Formula, Symmetry, System, Theory, Remark, Result
NbNiCsO₄, "Pna2₁, orthorhombic", -, ML-HSE, -, predicted band gap 4.32 eV
Ca₃SbN(100) slab, "Pnma, orthorhombic", -, ML-r2SCAN+rVV10, -, surface energy 1.04 J/m²
CoCrBa₄Te₂O₁₂(010) slab, "C2/c, monoclinic", -, ML-RPBE, -, adsorption energy of C by RPBE 3.95 eV
"amorphous Bi-Ge-Sb-Si (29 at.% Ge, 19 at.% Sb and 18 at.% Si, balance Bi)", -, -, ML-r2SCAN with HSE06's shift, a learned potential made the glass; this method failed a lab check, predicted Tauc gap 0.43 eV
amorphous Co59Y29P12, -, -, ML-r²SCAN, a learned potential made the glass, density 6.45 g/cm³
tetragonal Hg₂GeSe₄ (001)/tetragonal ZnGa₂S₄ (100) junction, -, -, ML-r2SCAN+rVV10 with HSE06 band edges, -, valence offset (film less substrate) 1.90 eV
orthorhombic Sr₂Si (001)/tetragonal MgSiAs₂ (001) junction, -, -, ML-r2SCAN+rVV10 with HSE06 band edges, -, valence offset (film less substrate) 0.67 eV
Te₆Mg₃Tl, "P2₁/m, monoclinic", -, ML-r²SCAN, -, predicted band gap 0.00 eV
Au₂Pd₇Zn₇La₄, "R3̄m, rhombohedral", -, ML-r²SCAN, -, plasma frequency 3.70 eV
NiV₃Hf₃Sb, "Cmmm, orthorhombic", "neutral Sb vacancy (Vac_Sb), antimony-rich environment", ML-r2SCAN+rVV10, -, formation energy 4.16 eV
LiTaO₃ (112̄0) (lithium niobate type) covered by Ru (0001), -, -, ML-r2SCAN+rVV10 with HSE06 band edges, -, electron barrier 1.68 eV
elemental magnesium (Mg), "P6₃/mmc, hexagonal", dilute C solute, ML-r²SCAN, -, heat of solution from its element 1.53 eV
dilithium cyanamide (Li₂CN₂), "I4/mmm, tetragonal", "O-on-N substitution (O_N), Δμ at the growth limit of lowest defect ΔHf", ML-r2SCAN with HSE06 band edges, further charges may be stable, formation energy with Fermi level in mid gap 2.19 eV
hexagonal Si₃N₄ (101̄0) covered by tetragonal CuAu (101), -, -, ML-r2SCAN+rVV10 with HSE06 band edges, this method failed a lab check, electron barrier 4.21 eV
Ga3Mg3Ir2Pt, P-62m, -, ML-r²SCAN, -, plasma frequency 5.01 eV
Sn₆InAlPt₁₂MnZr₇, "F4̄3m, cubic", -, ML-r²SCAN, -, formation energy -0.98 eV per atom
"ZrW/a-HfSiO₄ gate stack, with 2 O/nm² at the interface", -, -, ML-r²SCAN, a learned potential made the glass; this method failed a lab check, effective work function 4.01 eV
"amorphous Co-B-Zr (13 at.% B and 9 at.% Zr, balance Co)", -, -, ML-r²SCAN, a learned potential made the glass, density 8.29 g/cm³
WMg₃N₄, "Pmn2₁, orthorhombic", "C-on-N substitution (C_N), Δμ at the growth limit of lowest defect ΔHf", ML-r2SCAN with HSE06 band edges, further charges may be stable, formation energy with Fermi level in mid gap 1.86 eV
elemental manganese (Mn), "Fm3̄m, cubic", "Mnᵢ migration, path: the easiest", ML-r2SCAN on a learned potential's paths, -, migration barrier 0.42 eV
Fe, Im-3m, dilute Zn solute, ML-r²SCAN, -, heat of solution from its element 0.32 eV
LaRh₃/N-terminated diamond (001), -, -, ML-r2SCAN with HSE06 band edges, this method failed a lab check, electron barrier 3.42 eV
Mo₅Zr₁₂Hf₈C₂₅, "P4/mmm, tetragonal", -, ML-r²SCAN, -, bulk modulus 256 GPa
SnGaY₄N(001) slab, "Cmcm, orthorhombic", -, ML-RPBE, -, adsorption energy of H by RPBE -0.47 eV